Estimates for ideal, clean interfaces

[surrogate r2SCAN+rVV10] orthorhombic ZrTe5(010)/rhombohedral KErS2(0001) interface (remark: this method failed a lab check: work of separation): work of separation = 0.31 J/m²
[surrogate r2SCAN+rVV10] cubic TaIr3(111)/hexagonal YB2(10-11) interface: work of separation = 3.95 J/m²
[surrogate r2SCAN+rVV10] fcc Au(110)/fergusonite GdNbO4(010) interface (remark: this method failed a lab check: work of separation): work of separation = 0.63 J/m²
[surrogate r2SCAN+rVV10] rhombohedral CuInO2(01-12)/antifluorite Mg2Si(110) interface: work of separation = 1.43 J/m²
[surrogate r2SCAN+rVV10] P63/mmc Hf3Al3C5(0001) on R-3c CaCO3(0001) (remark: this method failed a lab check: work of separation): work of separation = 1.45 J/m²
[surrogate r2SCAN+rVV10] C15 YNi2(110)/rock-salt HgPo(110) interface: work of separation = 2.68 J/m²
[surrogate r2SCAN+rVV10] fcc Al(111)/rhombohedral RbTbS2(10-14) interface (remark: this method failed a lab check: work of separation): work of separation = 0.62 J/m²
[surrogate r2SCAN+rVV10] I4/mcm Ni2B(101) on F-43m AlAs(111)A (remark: this method failed a lab check: work of separation): work of separation = 2.26 J/m²
[surrogate r2SCAN+rVV10] P3221 SiO2(10-10) on I-42d CaGeN2(100): work of separation = 3.66 J/m²
[surrogate r2SCAN+rVV10] α-Pt2Si(101)/rhombohedral Ag3AsSe3(11-20) interface (remark: this method failed a lab check: work of separation): work of separation = 1.35 J/m²
[surrogate r2SCAN+rVV10] P4/mbm YB4(100) on Fm-3m Ac(111): work of separation = 2.72 J/m²
[surrogate r2SCAN+rVV10] orthorhombic SrHfO3(001)/pyrite-type PtAs2(110) interface: work of separation = 1.29 J/m²
[surrogate r2SCAN+rVV10] tetragonal SrWO4(001)/hexagonal GaN(11-20) interface: work of separation = 1.6 J/m²
[surrogate r2SCAN+rVV10] Pnma PtSi(011) on P63/mmc BaNiO3(10-10) (remark: this method failed a lab check: work of separation): work of separation = 2.19 J/m²
[surrogate r2SCAN+rVV10] tetragonal Mo3B2(100)/hexagonal Hf(0001) interface: work of separation = 4.89 J/m²
[surrogate r2SCAN+rVV10] P63/mcm Zr5Si3(10-10) on P63/mmc PdTe(10-10): work of separation = 2.69 J/m²
[surrogate r2SCAN+rVV10] cementite-type Cr3C(010)/rhombohedral Ca2AsI(0001) interface (remark: this method failed a lab check: work of separation): work of separation = 0.8 J/m²
[surrogate r2SCAN+rVV10] tetragonal ZrAl3(001)/cubic GaN(100) interface (remark: this method failed a lab check: work of separation): work of separation = 4.1 J/m²
[surrogate r2SCAN+rVV10] hexagonal Zn(0001)/hexagonal ScTe(10-10) interface: work of separation = 0.47 J/m²
[surrogate r2SCAN+rVV10] cubic RuS2(100)/pyrochlore La2Sn2O7(100) interface: work of separation = 1.19 J/m²
[surrogate r2SCAN+rVV10] P6/mmm TiB2(10-11) on F-43m GaSb(100) (remark: this method failed a lab check: work of separation): work of separation = 1.86 J/m²
[surrogate r2SCAN+rVV10] hexagonal Ho(10-10)/bcc Nb(110) interface: work of separation = 3.28 J/m²
[surrogate r2SCAN+rVV10] orthorhombic PdGe(101)/orthorhombic YSi(111) interface: work of separation = 2.23 J/m²
[surrogate r2SCAN+rVV10] orthorhombic V3B4(110)/L10 MnPt(001) interface: work of separation = 4.14 J/m²